Wherever a method is named below, the value is a machine-learned estimate of what it would give, not a calculation or measurement. Some random noise has been added.

What does surrogate r2SCAN+rVV10 give for the work of separation of In (101)/TiSi-terminated Ti₅Si₃ (0001) (Mn5Si3 structure) with 2.8e14 F atoms per square centimetre between film and substrate (remark: this method has passed no lab check, and failed one on pairs that react)? 1.2 J/m2.
If surrogate DFT (r2SCAN) is used for Rh (111) on ZnO (101̄0) (wurtzite structure) with 0.19 ML of N where the two meet (remark: not checked against measurements), the resulting relaxed work of separation is 1.0 J/m2.
Modelling Sb (0001) deposited over a sheet density of 1.3e15 C atoms per cm² on PdCoO₂ (011̄2) (delafossite structure) (remark: not checked against measurements) with surrogate DFT (r2SCAN), one finds that the relaxed work of adhesion is about 0.1 J/m2.
Here the relaxed separation work for an overlayer of Rh (111) on Al₂O₃ (0001) (corundum structure) with 12.8 S atoms per square nanometre at the buried interface (remark: not checked against measurements) is given by surrogate DFT (r2SCAN) as about 0.1 J/m2.
For the TiAl (101)/ZrO2-terminated BaZrO₃ (001) (cubic perovskite structure) interface after the addition of S at 13.6 atoms per nm² (remark: this method failed a lab check: a work of adhesion's change between two substrates), the surrogate r2SCAN+rVV10 relaxed work of separation (cost per unit area of detaching the film, with the impurity on the more favourable face) is 0.43 J/m2.
We consider Ir (111) on PtCoO₂ (112̄0) (delafossite structure) with a sheet density of 4.3e14 N atoms per cm² trapped beneath the film (remark: not checked against measurements), for which the surrogate DFT (r2SCAN) relaxed interfacial work of separation is 1.27 J/m2.
The surrogate r2SCAN+rVV10 relaxed separation work (lower of the values for leaving the impurity on the film or on the substrate) for the Pb (001)/WSi₂ (110) (molybdenum disilicide structure) interface after the addition of Cl at an areal density of 11.3 nm^-2 (remark: this method has passed no lab check, and failed one on pairs that react) is 1.31 J/m2.
For an overlayer of Pb (001) on RuSi (110) (caesium chloride structure) with 9.8 atoms/nm² of H at the buried interface (remark: not checked against measurements), the relaxed interfacial work of separation at the surrogate DFT (r2SCAN) level of theory is 0.6 J/m2.
The relaxed separation work (lower of the values for leaving the impurity on the film or on the substrate) obtained with surrogate r2SCAN+rVV10 for an overlayer of Ga (010) on SiC (112̄0) (4H structure) with 4.7 Mn atoms per square nanometre at the buried interface (remark: this method failed its lab check) is about 2.52 J/m2.
In the case of Nb (110) on HfSiO₄ (101) (zircon structure) with 8.0e14 atoms/cm² of Mg where the two meet (remark: not checked against measurements), the work of separation (relaxed separated slabs minus the joined interface, per unit area, with the impurity on its preferred side) from surrogate DFT (r2SCAN) is about 1.7 J/m2.
At the surrogate DFT (r2SCAN) level, the relaxed separation work (lower of the values for leaving the impurity on the film or on the substrate) for a film of Mo (110) on Ru-terminated RuSi (111) (caesium chloride structure) with an amount of C equivalent to 1/4 ML at the interface (remark: not checked against measurements) is 3.3 J/m2.
Evaluating the interfacial work of separation (both surfaces relaxed, impurity retained by the one that binds it more strongly) for an interface holding 2.6 H atoms per square nanometre between In (101) and YAlO₃ (100) (orthorhombic perovskite structure) (remark: this method failed a lab check: a work of adhesion's change between two substrates) with surrogate r2SCAN+rVV10 gives about 0.6 J/m2.
In the case of an interface holding an amount of P equivalent to 0.17 ML between Cr (110) and TaN (110) (rock salt structure) (remark: not checked against measurements), the relaxed separation work (lower of the values for leaving the impurity on the film or on the substrate) from surrogate DFT (r2SCAN) is 3.9 J/m2.
Using surrogate DFT (r2SCAN), we find that the separation energy per unit area (after relaxation, impurity kept on the side that minimizes the energy) for a film of Ni (001) on Al₂O₃ (112̄0) (corundum structure) with 11.2 atoms/nm² of P at the interface (remark: not checked against measurements) is 0.11 J/m2.
Property: work of adhesion (energy per area to part the interface into relaxed surfaces, leaving the impurity where the energy is lower); system: Ag (001) on V-terminated SrVO₃ (001) (cubic perovskite structure) with 1 ML of B trapped beneath the film (remark: not checked against measurements); surrogate DFT (r2SCAN) value: 1.52 J/m2.
When Sr (001)/BaO-terminated BaZrO₃ (001) (cubic perovskite structure) with Cl at 1.56 monolayer coverage between film and substrate (remark: this method failed a lab check: a work of adhesion's change between two substrates) is treated with surrogate r2SCAN+rVV10, the work of separation is 0.3 J/m2.
Next is Sn (100) on Al₂O₃ (0001) (corundum structure) with an amount of C equivalent to 0.58 ML where the two meet (remark: this method failed a lab check: a work of adhesion's change between two substrates), where surrogate r2SCAN+rVV10 puts the relaxed film-substrate work of separation at 0.6 J/m2.
